Values estimated by a neural network for real and hypothetical materials (not calculations):

ML-DFT (r2SCAN) predicts that the Pd_Si + Si_Pd antisite pair in Pd2Si (Pnma) (charge: 0) has an antisite pair formation energy (nearby sites) of 2.7 eV.
ML-r²SCAN+rVV10 predicts that TaOCl3 (P21/m) has a lattice contribution to the thermal conductivity at room temperature (directional average, single isotope per element, r2SCAN + BTE) of 3.0 W m-1 K-1.